At the ML-r2SCAN+rVV10 level, AsP2Se3Sb3 [R3] shows a bandgap calculated with spin–orbit coupling (SOC) of 0.6 eV.
At the ML-r2SCAN+rVV10 level, Rb2HfBr8 [C2/m] shows a bandgap calculated with spin–orbit coupling (SOC) of 2.2 eV.
At the ML-DFT (r2SCAN) level, Ta5CrFe4Ni2Mo [P4/mmm] shows a bandgap calculated with spin–orbit coupling (SOC) of 0.0 eV.
According to ML-DFT (r2SCAN), Y3Ti2TaO11 [Pmc21] has a bandgap calculated with spin–orbit coupling (SOC) of 3.6 eV.